Q: What does ML-r²SCAN+rVV10 with HSE06 band edges give for an In(110)/RuSb2(110) stack, coincidence cell 2 (remark: this method failed a lab check)?
A: The Schottky barrier height for electrons is -0.09 eV.

Task: estimate the ML-r²SCAN+rVV10 with HSE06 band edges result for a HfRu(111)/MoSe2(0001) stack (remark: this method failed a lab check).
Answer: Schottky barrier height for electrons 0.53 eV